Estimates, from a fitted model

Table. ML-estimated direct gap [electron volts].
Li2SeS3: 2.32
Sr0.96Eu0.04SiO3: 3.93
rubidium europium palladium carbide (Rb1.92Eu0.08PdC2): 2.58
manganese cobalt oxide (Mn0.198Co0.792O): 2.76
SrGa2S4: 4.16
barium beryllium phosphide (Ba2BeP2): 1.38
Al0.99Au0.01I3: 3.54
Sr3Yb6Y3Mn3Se17: 1.25
ScS2Ag: 2.65
Ge0.13Sn0.87S: 1.32
ZnBi2Se4: 1.02
thallium silver iodide (Tl2AgI7) (Fd-3m): 0.95
Cu3S4F: 1.61
Sn2TeC9IO9: 3.19
Mo0.99Re0.01Se2: 1.45
Sb2Te0.3Se2.7: 0.69
AgH4CSeN2Cl: 4.26
Si2Ag2HS2N2F: 3.59
In3P3Ir: 1.26
Ge0.9Sn0.1S: 1.54
Ta0.5Hf0.13N0.87O1.5: 3.61
Pr5Mo3O16: 3.94
Cs2NaBiCl1.62I4.38: 2.78
Fm-3m YbO12: 2.04
LaTe2Ag: 1.35
YGeO: 1.20
CaS0.94O0.06: 4.91
Y3InCuS7: 2.44
Pnma GeS0.81Se0.19: 1.49
C2/m Na2GeTe3: 1.02
barium strontium titanium oxide (Ba0.82Sr0.18TiO3): 3.62
magnesium indium fluoride (MgInF5): 8.35